Rough figures, taken from calculations and perturbed at random

Crystal; Symmetry; System; Method; Remark; Result
monoclinic HfO2; P21/c; Ca on Hf's site next to Ta on Hf's site; approximate HSE; -; binding energy Eb for Ca_Hf^2- + Ta_Hf^- ⇌ (Ca_Hf–Ta_Hf)^3- (positive means attraction) -0.79 eV
zinc-blende GeSi; -; vacancy–P defect pair (V_Ge–P_Ge), ordered alloy; approximate HSE; "P_Ge–v_Ge(0) can rearrange into a lower defect; P_Ge–v_Ge(-1) can rearrange into a lower defect; the host may rearrange around P_Ge–v_Ge(-1); P_Ge–v_Ge can rearrange into a lower defect"; (0/−) thermodynamic transition level above the valence band edge 0 eV